Machine-learning estimates

## CH$_7$CuN$_9$ in No. 15
ML-r2SCAN+rVV10 results
electron effective mass m*: 22.0 m_e

## YAlN$_2$ in No. 26, Al–Y exchange defect, charge: 0
ML-r²SCAN results
site-exchange energy for two neighboring atoms: 0.87 eV

## amorphous 37Y$_2$O$_3$·28.1HfO$_2$·23.7TiO$_2$·11.1Al$_2$O$_3$
ML-r2SCAN+rVV10 results
remark: a learned potential made the glass
Young modulus: 126 GPa

## C-terminated tungsten carbide-structured WC(0001) with a Zn(0001) overlayer
ML-r2SCAN+rVV10 results
remark: this method failed a lab check
work of separation: 2.67 J/m²

## Cs$_2$NiTe$_3$ in No. 176
ML-r2SCAN+rVV10 results
electron effective mass m*: 1.06 m_e

## RhBiAs in P21/c, (110) surface
ML-r²SCAN results
specific surface energy: 0.97 J/m²

## fcc Al, dilute Mo impurity
ML-r²SCAN results
solution enthalpy referenced to the pure solute element: -0.88 eV

## Nb$_2$O$_3$ in No. 83
ML-r²SCAN results
shear modulus of elasticity: 92 GPa

## BaAgGa$_2$Sn(100) in No. 44
ML-r²SCAN results
specific surface energy: 0.68 J/m²

## AlAsP (P content 25%)/SiGe (Ge content 71.875%), strained to Si$_{0.25}$Ge$_{0.75}$ (001)
ML-HSE06 + spin-orbit coupling results
remark: this method failed a lab check
E$_c$(second layer) - E$_c$(first layer): 0.16 eV

## In9Fe in Pbam
ML-r²SCAN results
estimated E$_{gap}$: 0.00 eV

## Cs$_4$La$_3$CeS$_8$ in No. 166
ML-r2SCAN+rVV10 results
electron effective mass m*: 0.76 m_e

## Al$_4$Zn$_4$Fe$_5$BiSb in No. 6
ML-r²SCAN results
Drude plasma energy ħΩ_p: 2.46 eV

## Al2Si2Ga in Cmmm
ML-r²SCAN results
formation energy: 0.12 eV atom⁻¹

## Zr$_3$AlO in No. 221
ML-r²SCAN results
shear modulus of elasticity: 34.6 GPa

## Y$_2$MgGeO$_6$(110) in No. 14, from the bulk band edges
ML-r²SCAN results
VBM depth below vacuum: 6.67 eV

## Ga$_8$Ge$_2$WSe$_9$O in No. 5, Ta replacing W
ML-HSE results
remark: further charges may be stable
transition level ε(0/-1) measured from the VBM: 0.66 eV

## In$_2$Ga$_3$As$_5$ in No. 8, for T = 300 K
ML-r2SCAN+rVV10 results
lattice contribution to thermal conductivity in the isotopically pure limit: 16.2 W m⁻¹ K⁻¹

## Co(CH$_4$N$_2$S)$_2$(SCN)$_2$ in No. 2
ML-r2SCAN+rVV10 results
m$_h$*: 8.6 m_e

## Zr/N-terminated diamond(001) interface
ML-r2SCAN with HSE06 band edges results
remark: this method failed a lab check
n-SBH: 3.68 eV

## Rb$_3$Hf$_2$Zn$_6$Ga$_5$Au$_6$ in No. 123
ML-r²SCAN results
Drude plasma energy ħΩ_p: 3.97 eV

## CdGa$_2$GeN$_4$ in No. 121
ML-DD-RSH-CAM results
estimated E$_{gap}$: 2.70 eV

## amorphous Sn$_{12}$Sb$_{67}$Te$_{21}$
ML-r2SCAN+rVV10 results
remark: a learned potential made the glass
Young modulus: 30.6 GPa

## pyrochlore Pr$_2$Ir$_2$O$_7$
ML-HSE results
remark: 4f levels left out
estimated E$_{gap}$: 0.11 eV

## La$_2$Ag$_4$Al$_5$ in No. 69
ML-r²SCAN results
formation energy: -0.35 eV atom⁻¹

## P$_3$SO$_4$F$_{23}$ in No. 164
ML-r2SCAN+rVV10 results
estimated E$_{gap}$: 5.21 eV

## Cs$_2$BiSb in No. 19, for T = 300 K
ML-r²SCAN results
lattice contribution to thermal conductivity in the isotopically pure limit: 0.269 W m⁻¹ K⁻¹

## Si with an a-Zr$_{0.6}$Nd$_{0.4}$O$_{1.8}$ overlayer
ML-r2SCAN with hybrid band edges results
remark: a learned potential made the glass; this method failed a lab check; 4f levels left out
electron barrier height: 1.53 eV

## Ag(111)/monolayer InSe
ML-r2SCAN+rVV10 with HSE06 band edges results
remark: this method failed a lab check
n-SBH: 0.14 eV

## Y$_4$RuCu$_3$ in No. 123
ML-PBEsol + spin-orbit coupling results
intrinsic resistivity at 300 K: 22.9 micro-ohm cm

## La$_2$CoNi$_3$Si$_4$ in No. 115
ML-r²SCAN results
Drude plasma energy ħΩ_p: 3.28 eV

## Sc$_2$Fe$_2$IrSi in No. 31
ML-r²SCAN results
incompressibility: 145 GPa